Surrogate-model predictions

alpha-Al2O3, vacancy–Cr defect pair (V_Al–Cr_i) by ML-predicted HSE06 => binding energy (V_Al³⁻ + Cr_i²⁺ ⇌ (V_Al-Cr_i)⁻, positive if bound) 4.24 eV
NiSi2 in Fm-3m, Cd migration by the vacancy mechanism, fluorite-type, on Ni's site, paired with a vacancy of Ni by surrogate r²SCAN => migration barrier 3.49 eV
rutile TiO2, Ag–Cu defect pair (Ag_Ti–Cu_Ti) by ML-HSE06 (remark: shallow levels aren't counted) => (+/0) donor level above the valence band 0.23 eV
monoclinic HfO2 in P21/c, Zr on Hf's site next to interstitial vanadium (V, which isn't a vacancy) by ML-predicted HSE06 (remark: shallow levels aren't counted) => (+/0) donor level above the valence band 3.97 eV
zircon-type HfSiO4, W–Cu defect pair (W_Hf–Cu_i) by ML-estimated HSE06 => binding energy (neutral pair from neutral constituents, positive if bound) 2.2 eV
ZnO, As–Na defect pair (As_O–Na_Zn) by ML-HSE06 (remark: shallow levels aren't counted) => (0/−) acceptor level above the valence band 1.64 eV
cubic diamond (C), N–Fe defect pair (N_C–Fe_i) by ML-predicted HSE06 (remark: shallow levels aren't counted) => (+/0) donor level above the valence band 3.21 eV
h-BN in P63/mmc, Sr on B's site next to interstitial Na by ML-HSE06 (remark: shallow levels aren't counted) => (2+/+) double donor level above the valence band 0.29 eV
wurtzite GaN in P63mc, As on Ga's site next to a vacancy of N by ML-HSE06 => binding energy (As_Ga⁰ + V_N⁰ ⇌ (As_Ga-V_N)⁰, positive if bound) 1.93 eV
4H-SiC, N–Zn defect pair (N_C–Zn_C) by surrogate HSE06 => binding energy (Fermi level at the conduction band minimum, positive if bound) 1.21 eV
rhombohedral AlLaO3, N diffusing interstitially, q = -3 by surrogate r²SCAN => migration barrier 1.72 eV
CdTe, C diffusing interstitially, q = -1 by surrogate HSE06 => migration barrier 0.94 eV